## amorphous Zn0.58W0.26Ga0.1In0.06O1.6
ML-r2SCAN meta-GGA results
remark: a learned potential made the glass
static relative permittivity ε_r: 12.7

## Au(001)/ZnGa2O4(001) (spinel type) interface
ML-r2SCAN+rVV10 with HSE06 band edges results
n-SBH: 1.55 eV

## film of a-HfO1.71N0.19 on 1L-MoSe2
ML-r2SCAN with hybrid band edges results
remark: a learned potential made the glass; this method failed a lab check
conduction band offset of Hf1O1.71N0.19 with respect to MoSe2: 1.82 eV

## Ni4CaZn2 (R-3m)
ML-r2SCAN meta-GGA results
ΔE_f: -0.16 eV/atom